Estimated by a model fitted to DFT

Formula, System, Method, Remark, -1/-2 level relative to the VBM [eV]
baddeleyite-type HfO2, S_O-Cr_i complex, ML-HSE06, shallow levels aren't counted, 5.41